BiGaTiS5 (space group P21/c), Ga migration by the interstitial mechanism, charge: 2, path: the easiest; ML-r2SCAN+rVV10 on a learned potential's paths; migration barrier: 0.84 eV
monoclinic barium aluminum arsenide (Ba3Al2As4) (space group #15), barium vacancy (v_{Ba}) diffusion, ion charge: 2, path: the easiest; ML-r2SCAN+rVV10 on a learned potential's paths; migration barrier: 0.87 eV
La5Zn3GaHg3Se14 (space group R3m), Zn migration by the vacancy mechanism, charge: 2, path: the easiest; ML-HSE06 on a learned potential's paths; migration barrier: 1.09 eV
tetragonal bismuth niobium oxide (BiNbO4) (space group #88), bismuth vacancy (v_{Bi}) diffusion, ion charge: 3, path: the easiest; ML-r2SCAN on a learned potential's paths; migration barrier: 2.66 eV
hexagonal Al2SrO4 (space group #182), strontium diffusing interstitially, ion charge: 2, path: the easiest; ML-r2SCAN on a learned potential's paths; migration barrier: 1.11 eV
triclinic AgCrMg2BaS12 (space group #2), silver vacancy (v_{Ag}) diffusion, ion charge: 1, path: the easiest; ML-r2SCAN on a learned potential's paths; migration barrier: 1.19 eV
CaGa2SnN4 (space group I-42m), Ca migration by the vacancy mechanism, charge: 2, path: the easiest; ML-HSE06 on a learned potential's paths; migration barrier: 1.67 eV
GeC (space group Pmma), C migration by the vacancy mechanism, path: the easiest; ML-r2SCAN on a learned potential's paths; migration barrier: 2.47 eV